Estimates from a network trained on simulations (not calculations)

- LuCa<sub>7</sub> (Fm-3m, no. 225): ML-r²SCAN reflectance (λ = 450 nm) 64 %
- Rh3Fe8Mn (R3m): ML-r²SCAN degree of spin polarization of the current 60 %